Estimates, from a fitted model

For each compound: ML-estimated bulk modulus [GPa]; ML-estimated energy of formation [eV/atom]; ML-estimated volume per atom [Å³]; ML-estimated thermal conductivity [W/(m K)]
Fe₀.₈₈Ni₁.₁₂ | 173 -0.06 11.50 100
Mn₀.₉₂W₀.₀₈ | 144 -0.02 12.53 5.7
Cd₂Si | 63 0.02 21.9 7.4
Cr₀.₅Al₀.₅F₃ | 40.6 -3.42 11.48 5.3
Nd2Te5O13 | 59 -1.89 15.32 1.3
Fe₂PISe₄ | 27.4 -0.33 25.9 1.6
Rb₂Zn₈Se | 36.5 -0.33 21.9 10
monoclinic Y₆O₅ (#12) | 129 -2.92 15.62 14
Ni₂Sn | 156 -0.23 13.53 30
Lu₃Sc₂Fe₆AsS₁₃ | 75 -1.33 18.88 1.6
La₀.₆Nd₀.₄ | 29.7 -0.06 35.9 9
NaBaZn₂Cl₇ | 22.6 -1.98 25.6 0.62
CrSbPt | 122 -0.37 19.48 11
Ge₃BN₅ | 159 -0.38 11.72 22
trigonal Co₄Ru₂O₉ (#165) | 170 -1.26 10.34 4.9
Ba2Ag3Te8B3 | 26.7 -0.45 28.7 0.74
CaCo₂PN | 119 -0.76 12.77 15